Am1 K2 O6 Re1 in Fm-3m, (1 0 0) slab
functional: ML-r2SCAN
surface energy σ: 0.76 J/m^2